Surrogate-model predictions

HfO2 in Pca21, Ca on Hf's site next to interstitial H
functional: ML-estimated HSE06
binding energy Eb (Fermi level at the host's own trapped hole's level, energy cost of separating the pair): 0.54 eV

4H-silicon carbide, Ga_Si-Sn_C pair
functional: ML-HSE06
binding energy Eb (Ga_Si^- + Sn_C^+ -> (Ga_Si-Sn_C)^0, energy cost of separating the pair): 0.8 eV

α-Al2O3 in R-3c, Cd on Al's site next to interstitial Ni
functional: ML-predicted HSE06
binding energy Eb (Cd_Al^0 + Ni_i^2+ -> (Cd_Al-Ni_i)^2+, energy cost of separating the pair): 1.37 eV